ML-PBEsol gives Zn2In6Ge6Ir3Pd3 (space group C2) an energy of formation of -0.27 eV/atom.
ML-r2SCAN gives AuNpO₈Sc₂ (space group C2/m, #12) an energy of formation of -2.60 eV/atom.
ML-r2SCAN predicts that ScSiZn (space group Pnma, #62) has an energy of formation of -0.61 eV/atom.
ML-r2SCAN+rVV10 predicts that Ti2As (space group Pnma) has an energy of formation of -0.97 eV/atom.